## Sm3GaO6 [R-3], O vacancy
ML-DD-RSH-CAM results
remark: further charges may be stable; 4f levels left out
E(0/+1) - E_VBM: 4.8 eV

## C8H20F6N4O6PPd2 [No. 2]
ML-r²SCAN+rVV10 results
hole eff. mass: 19 m_e

## Ti3Rh2Zn [P4/mmm]
ML-r²SCAN results
ΔEf: -0.6 eV/atom

## Mg4Be3Sn7As13P [No. 55]
ML-r²SCAN results
electron effective mass: 0.14 m_e